crystal & space group & system & functional & remark & result \\
\hline
Ba$_2$Mg$_{16}$Zn & R3m & (11$\bar{2}$0) facet & ML-r2SCAN meta-GGA & - & surface energy γ 0.72 J/m2 \\
Sn(100)/single-layer MoSi$_2$N$_4$ junction & - & - & ML-r2SCAN+rVV10 with HSE06 band edges & this method failed a lab check & n-type SBH 0.44 eV \\